Rough figures, taken from calculations and perturbed at random.

With the approximate r²SCAN functional, the segregation energy at the deepest site for silicon in ruthenium at 400 K works out to -1.1 eV.
Here the segregation energy at the deepest site for potassium in silver at 550 K is given by approximate r²SCAN as -0.98 eV.
Here the segregation energy at the deepest site for N in Ag at 400 K is given by approximate r²SCAN as about -0.24 eV.
Modelling Tl dissolved in Co (hcp) at 400 K with approximate r²SCAN, one finds that the segregation energy at the deepest site is -0.96 eV.
Turning to titanium in platinum at 500 K, the approximate r²SCAN segregation energy at the deepest site amounts to 0.00 eV.
For the segregation energy at the deepest site for nickel in platinum at 400 K, the approximate r²SCAN value is about -0.65 eV.
With exchange and correlation described by approximate r²SCAN, the segregation energy at the deepest site for S in Ru at 650 K is about -1.86 eV.
As for manganese in nickel at 750 K, the segregation energy at the deepest site with approximate r²SCAN comes out at -0.2 eV.
In this work, the segregation energy at the deepest site for magnesium in tungsten at 900 K at the approximate r²SCAN level is about -1.0 eV.
Modelling copper in aluminum at 600 K with approximate r²SCAN, one finds that the segregation energy at the deepest site is -0.7 eV.
Next is osmium in gold at 900 K, where approximate r²SCAN puts the segregation energy at the deepest site at about -0.03 eV.
Entry for osmium in tantalum at 700 K: approximate r²SCAN segregation energy at the deepest site = -0.05 eV.
In the approximate r²SCAN description of barium in silver at 750 K, the segregation energy at the deepest site is about -1.7 eV.
According to approximate r²SCAN, the segregation energy at the deepest site for indium in gold at 550 K equals about -0.24 eV.
If you need the segregation energy at the deepest site for Mo in hcp Co at 450 K, approximate r²SCAN gives about -0.5 eV.
Approximate r²SCAN segregation energy at the deepest site for beryllium in tantalum at 650 K: about -2.7 eV.
Question: For niobium in aluminum at 500 K, what is the segregation energy at the deepest site in approximate r²SCAN? Answer: about -0.6 eV.
Approximate r²SCAN puts the segregation energy at the deepest site for tin in ruthenium at 450 K at about -1.0 eV.
